Values estimated by a neural network (not first-principles results)

formula	space group	system	theory	remark	result
Ca2LaNbO6	R3	W on Nb's site, in the growth that favours it most	ML-r2SCAN with HSE06 band edges	further charges may be stable	defect formation enthalpy with the Fermi energy at midgap -0.8 eV
ZnH$_2$C$_4$Te$_4$	C2/c	P$_\text{C}$ defect	an ML model of the study of a defect (r2SCAN, against HSE06's band edges)	further charges may be stable	ΔE$_f$ of the defect at midgap under optimal growth conditions for its formation 1.6 eV
HgCd$_2$Te$_2$S	Cmc2$_1$	V$_\text{Te}$ defect, defect formation energy minimized over growth conditions	ML-r2SCAN+rVV10 with HSE06 band edges	further charges may be stable	defect formation enthalpy with the Fermi energy at midgap 1.4 eV
SrLaAgTe$_2$S	Cmcm	V$_\text{Ag}$ defect, defect formation energy minimized over growth conditions	ML-r2SCAN+rVV10 with HSE06 band edges	further charges may be stable	defect formation enthalpy with the Fermi energy at midgap 0.4 eV
Y3GaO6	R-3	interstitial H	an ML model of the study of a defect (r2SCAN, against HSE06's band edges, with one trapped carrier's self-interaction removed)	further charges may be stable	ΔE$_f$ of the defect at midgap under optimal growth conditions for its formation 1.1 eV
Hg$_2$ZnSe$_3$	Cmc2$_1$	Se$_\text{Hg}$ defect, defect formation energy minimized over growth conditions	ML-r2SCAN+rVV10 with HSE06 band edges	further charges may be stable	defect formation enthalpy with the Fermi energy at midgap 1.2 eV
ordered Mg$_{0.25}$Hg$_{0.25}$Zn$_{0.5}$Te	I$\bar{4}$2m	Li$_\text{Zn}$ defect, defect formation energy minimized over growth conditions	ML-r2SCAN+rVV10 with HSE06 band edges	further charges may be stable	defect formation enthalpy with the Fermi energy at midgap 0.0 eV
MnZn3Se4	P-43m	Se on Mn's site, in the growth that favours it most	ML-r2SCAN with HSE06 band edges	further charges may be stable	defect formation enthalpy with the Fermi energy at midgap 1.8 eV
ordered Ga$_{0.5}$Al$_{0.5}$As	P$\bar{4}$m2	Fe$_\text{Ga}$ defect, defect formation energy minimized over growth conditions	ML-r2SCAN+rVV10 with HSE06 band edges	further charges may be stable	defect formation enthalpy with the Fermi energy at midgap 1.0 eV
GaAl2Sb3	Cc	Al on Ga's site, in the growth that favours it most	ML-r2SCAN+rVV10 with HSE06 band edges	further charges may be stable	defect formation enthalpy with the Fermi energy at midgap 0.0 eV
SrY$_2$TaSb$_2$PRh$_2$	P$\bar{1}$	As$_\text{Sb}$ defect, defect formation energy minimized over growth conditions	ML-r2SCAN with HSE06 band edges	further charges may be stable	defect formation enthalpy with the Fermi energy at midgap 0.3 eV
FeO	Fm$\bar{3}$m	V$_\text{O}$ defect, defect formation energy minimized over growth conditions	ML-r2SCAN with HSE06 band edges	further charges may be stable	defect formation enthalpy with the Fermi energy at midgap 1.9 eV
Ta$_2$O$_5$	C2/c	Sb$_\text{Ta}$ defect, defect formation energy minimized over growth conditions	ML-r2SCAN with HSE06 band edges	further charges may be stable	defect formation enthalpy with the Fermi energy at midgap 0.3 eV
cubic CsK$_2$Sb	-	Mo$_\text{Sb}$ defect, defect formation energy minimized over growth conditions	ML-r2SCAN+rVV10 with HSE06 band edges	further charges may be stable	defect formation enthalpy with the Fermi energy at midgap 3.0 eV
La$_2$MgTiO$_6$	P2$_1$/c	H$_\text{i}$ defect, defect formation energy minimized over growth conditions	ML-r2SCAN with HSE06 band edges	further charges may be stable	defect formation enthalpy with the Fermi energy at midgap 0.9 eV
ordered AgInSe$_{1.5}$S$_{0.5}$	C2	H$_\text{i}$ defect, defect formation energy minimized over growth conditions	ML-r2SCAN+rVV10 with HSE06 band edges	further charges may be stable	defect formation enthalpy with the Fermi energy at midgap 1.1 eV
Zn3Se2S	Cc	S vacancy, in the growth that favours it most	ML-r2SCAN+rVV10 with HSE06 band edges	further charges may be stable	defect formation enthalpy with the Fermi energy at midgap 2.0 eV
LaOF	R$\bar{3}$m	S$_\text{i}$ defect, defect formation energy minimized over growth conditions	ML-r2SCAN with HSE06 band edges	further charges may be stable	defect formation enthalpy with the Fermi energy at midgap 3.6 eV
Na2In2S3	C2/m	Mg on Na's site, in the growth that favours it most	ML-r2SCAN+rVV10 with HSE06 band edges	further charges may be stable	defect formation enthalpy with the Fermi energy at midgap 0.4 eV
Cd$_2$OSe	I$\bar{4}$2d	In$_\text{Cd}$ defect, defect formation energy minimized over growth conditions	ML-r2SCAN with HSE06 band edges	further charges may be stable	defect formation enthalpy with the Fermi energy at midgap -0.5 eV
Cu$_2$SiTe$_3$	Cc	Al$_\text{Si}$ defect, defect formation energy minimized over growth conditions	ML-r2SCAN+rVV10 with HSE06 band edges	further charges may be stable	defect formation enthalpy with the Fermi energy at midgap -0.2 eV
Ba$_2$MgWO$_6$	Fm$\bar{3}$m	Al$_\text{Mg}$ defect, defect formation energy minimized over growth conditions	ML-r2SCAN with HSE06 band edges	further charges may be stable	defect formation enthalpy with the Fermi energy at midgap -0.8 eV
NaBeSb	P6$_3$/mmc	C$_\text{i}$ defect, defect formation energy minimized over growth conditions	ML-r2SCAN with HSE06 band edges	further charges may be stable	defect formation enthalpy with the Fermi energy at midgap 3.6 eV
Sr$_2$In$_2$O$_5$	Ima2	Na$_\text{Sr}$ defect, defect formation energy minimized over growth conditions	ML-r2SCAN with HSE06 band edges	further charges may be stable	defect formation enthalpy with the Fermi energy at midgap 0.8 eV
Ca3Al3NbSi2O14	P321	Ge on Si's site, in the growth that favours it most	ML-r2SCAN with HSE06 band edges	further charges may be stable	defect formation enthalpy with the Fermi energy at midgap 0.3 eV
Pd3Sn2Nb3P6	I-43m	Se on P's site, in the growth that favours it most	ML-r2SCAN with HSE06 band edges	further charges may be stable	defect formation enthalpy with the Fermi energy at midgap 0.7 eV
BaCuScTe2Se	Cmcm	Zr on Sc's site, in the growth that favours it most	ML-r2SCAN+rVV10 with HSE06 band edges	further charges may be stable	defect formation enthalpy with the Fermi energy at midgap 0.3 eV
Hf$_7$SiO$_{16}$	F$\bar{4}$3m	V$_\text{Hf}$ defect, defect formation energy minimized over growth conditions	ML-r2SCAN with HSE06 band edges	further charges may be stable	defect formation enthalpy with the Fermi energy at midgap 1.4 eV
Rb$_2$CaHg$_2$Se$_4$	C2/m	B$_\text{Rb}$ defect	an ML model of the study of a defect (r2SCAN, against HSE06's band edges)	further charges may be stable	ΔE$_f$ of the defect at midgap under optimal growth conditions for its formation 2.8 eV
C11H10O3	P21	interstitial O, in the growth that favours it most	ML-r2SCAN+rVV10 with HSE06 band edges	further charges may be stable	defect formation enthalpy with the Fermi energy at midgap 1.5 eV
ordered Ga$_{0.25}$Al$_{0.75}$N	Pm	H$_\text{i}$ defect, defect formation energy minimized over growth conditions	ML-r2SCAN with HSE06 band edges	further charges may be stable	defect formation enthalpy with the Fermi energy at midgap 2.4 eV
ordered Cd$_{0.75}$Zn$_{0.25}$Te	I$\bar{4}$2m	Al$_\text{Zn}$ defect, defect formation energy minimized over growth conditions	ML-r2SCAN+rVV10 with HSE06 band edges	further charges may be stable	defect formation enthalpy with the Fermi energy at midgap -0.1 eV